README: all listed values are machine-learned estimates of what the stated method would give and should not be cited as calculations or measurements. Some random noise has been added.

Using ML-predicted r2SCAN, we find that the separation energy per unit area (after relaxation, impurity kept on the side that minimizes the energy) for the Rh(111)/rutile-type TiO2(110) interface after the addition of an amount of S equivalent to 0.58 ML (remark: not checked against measurements) is 0.0 J/m2.
If you need the interfacial work of separation for AgMg(110) on Mg-ended aluminium diboride-type MgB2(0001) with H at 0.83 monolayer coverage trapped beneath the film (remark: not checked against measurements), ML-predicted r2SCAN gives about 0.84 J/m2.
According to ML-predicted r2SCAN, the work of separation after relaxation for the Pb(001)-on-Si-ended A15-type Mo3Si(110) interface carrying Cl at an areal density of 3.0 nm^-2 (remark: not checked against measurements) equals about 0.8 J/m2.
Within the ML-predicted r2SCAN+rVV10 approximation, the relaxed work of separation (cost per unit area of detaching the film, with the impurity on the more favourable face) for CuAl2-type Ta2B(101) covered first with 8.0e14 atoms/cm² of O and then with W(110) (remark: this method has passed no lab check, and failed one on pairs that react) takes the value 2.44 J/m².
We consider Al2O3(100) (β-gallia structure) covered first with 2/3 ML of B and then with Ta(110) (remark: not checked against measurements), for which the ML-predicted r2SCAN interfacial work of separation (both surfaces relaxed, impurity retained by the one that binds it more strongly) is 0.5 J/m2.
At the ML-predicted r2SCAN level, the work of adhesion (energy per area to part the interface into relaxed surfaces, leaving the impurity where the energy is lower) for an interface holding an amount of Cl equivalent to 0.87 ML between Au(111) and rock salt-type NaF(001) (remark: not checked against measurements) is about 0.1 J/m².
Note that the ML-predicted r2SCAN+rVV10 relaxed work of separation (cost per unit area of detaching the film, with the impurity on the more favourable face) for the TiN(001)/zinc blende-type SiC(110) interface after the addition of a sheet density of 1.1e15 Al atoms per cm² (remark: this method failed its lab check) is 1.8 J/m2.
Entry for TiSi2(001) (C54 structure) covered first with Cl at 11.1 atoms per nm² and then with Pt(001) (remark: not checked against measurements): ML-predicted r2SCAN relaxed work of separation = 0.09 J/m2.
